Estimates for ideal, clean interfaces

formula	functional	remark	work of separation [J/m2]
Cmcm CrB(021) on R-3 La4Ti3O12(0001)	surrogate r2SCAN+rVV10	this method failed a lab check: work of separation	2.28
diplatinum silicide (100) (I4/mmm)/copper(I) iodide (100) (F-43m) interface	surrogate r2SCAN+rVV10	this method failed a lab check: work of separation	1.08
holmium monosulfide (100) (Fm-3m)/sodium magnesium fluoride (101) (Pnma) interface	surrogate r2SCAN+rVV10	this method failed a lab check: work of separation	1.16
niobium monoboride (010) (Cmcm)/iron carbide (010) (Pnma) interface	surrogate r2SCAN+rVV10	-	4.68
P63/mmc Mo2GaC(0001) on I4/mcm V5Si3(101)	surrogate r2SCAN+rVV10	-	5.07
Fm-3m ThP(100) on I41/amd Sn(100)	surrogate r2SCAN+rVV10	-	1.35
I4/mmm NbGa3(001) on Pm-3m K3AuO(110)	surrogate r2SCAN+rVV10	this method failed a lab check: work of separation	0.52